Estimates only: a machine-learned model predicted what each named method would give, and no value below is a calculation or measurement. Some random noise has been added.

The ML-predicted HSE06 value of the pair binding energy (energy of the isolated neutral defects minus that of the neutral pair) for Si on the Te sublattice immediately neighbouring an added Mo atom on top of the layer in 1L-MoTe2 is about 0.9 eV.
Checked the ML-predicted HSE06 complex binding energy for neutral defects (positive if bound) for a Nb atom occupying a Si lattice site complexed with a Zr atom occupying a Si lattice site in zinc-blende SiGe (an ordered alloy) and got 0.7 eV.
For a system consisting of one Mn atom in an interstitial position at the junction of Pt3Pb (relaxed from COD 1523554) and Si(001) (remark: an idealized interface), the ML-predicted r²SCAN interface segregation energy is -1.59 eV.
System: the Ag(001)-on-baddeleyite-structured ZrO2(-111) interface carrying Si at an areal density of 7.9 nm^-2 (remark: not checked against measurements); functional: ML-predicted r²SCAN; relaxed separation work (lower of the values for leaving the impurity on the film or on the substrate): 0.72 J/m^2.
Using ML-predicted r²SCAN, we find that the relaxed work of separation (cost per unit area of detaching the film, with the impurity on the more favourable face) for Pd(001) on W2C(111) with O at 0.57 monolayer coverage between them (remark: not checked against measurements) is 1.01 J/m^2.
Method: ML-predicted r2SCAN+rVV10; property: work of separation after relaxation; structure: an interface holding an amount of O equivalent to 1/4 ML between CuPd(110) and tetragonal zirconia-structured HfO2(101) (remark: this method failed a lab check: a work of adhesion's change between two substrates); value: 1.4 J/m^2.
Question: For the Pb(001)/TaSi2(11-21) junction incorporating 13.0 atoms of Cl per square nanometre (remark: this method has passed no lab check, and failed one on pairs that react), what is the relaxed adhesion energy (work per area to split the interface, minimized over which surface keeps the impurity) in ML-predicted r2SCAN+rVV10? Answer: 0.90 J/m^2.
The ML-predicted HSE06 result for the complex binding energy for neutral defects (> 0 is attractive) of the Fe–N complex (Fe_{i}–N_{O}) in rutile titanium(IV) oxide (P42/mnm) is 2.88 eV.
Within ML-predicted HSE06, the neutral-interstitial binding energy for a single Co interstitial held at a single N3V defect in diamond-cubic Ge comes to about 1.7 eV.
Note on the Ca(111)/C-terminated WC(0001) interface after the addition of 5.3 F atoms per square nanometre (remark: not checked against measurements): relaxed interfacial work of separation with ML-predicted r²SCAN is about 4.14 J/m^2.
Within ML-predicted HSE06, the binding energy (positive if they attract) (between neutral defects) for In on Ge's site next to interstitial Pt in diamond-cubic Ge (Fd-3m) comes to 1.1 eV.
ML-predicted r²SCAN predicts the dopant segregation energy (best interface site relative to the semiconductor interior, negative if the interface is preferred) for the Y5Sn3/Si(001) heterointerface hosting Be occupying one Si site (remark: an idealized interface) to be -1.8 eV.
Estimated association energy (positive means attraction) for neutral defects for a defect pair of a Se substitutional on As and a Ba substitutional on In in CuAu-type In0.5Ga0.5As (an ordered alloy) (ML-predicted HSE06): 1.6 eV.
In the case of an iron–sulfur defect pair (Fe(i)–S(O)) in quartz (silica) (P3_221), the association energy for neutral defects (energy cost of separating the pair) from ML-predicted HSE06 is 0.40 eV.
The complex binding energy (positive = bound) for neutral defects for the Al_Si–In_Ge center in zinc-blende Si0.5Ge0.5 (an ordered alloy), according to ML-predicted HSE06, is 0.0 eV.
The ML-predicted HSE06 result for the pair binding energy (positive means attraction) for neutral pair from neutral constituents of the Li_Si–Au_Si complex in diamond cubic silicon (Fd-3m, #227) is 1.9 eV.
